Surrogate-model predictions

With ML-HSE06, we obtain for mobile interstitial Mn [0] in TiO2 (anatase) a migration barrier of 0.8 eV.

With ML-HSE06, we obtain for the nearest-neighbour configuration of the C_i defect and a single Cl interstitial in silicon a neutral-state association energy of 2.21 eV.

With ML-predicted HSE06, we obtain for Sn in place of one Si atom beside a Li atom occupying a Si site in α-quartz SiO2 a binding energy with the Fermi level at the conduction band's bottom of -1.17 eV.

With ML-predicted HSE06, we obtain for Ta occupying one Sr site as a nearest neighbour of W on the Sr sublattice in tetragonal SrTiO3 a binding energy (attraction positive) for Ta_Sr(+2) + W_Sr(+1) → Ta_Sr–W_Sr(+3) of 0.31 eV.